Calculated results with some random noise added

{"formula": "monoclinic ZrO2", "sg": "P21/c", "case": "substitutional F on the O site directly beside Si substituting for Zr", "xc": "approximate HSE06", "transition level above valence band (+1/-1) [eV]": 4.64}
{"formula": "wurtzite AlN", "case": "Y on Al's site next to Zn on Al's site", "xc": "approximate HSE06", "transition level above valence band (0/-1) [eV]": 0.63}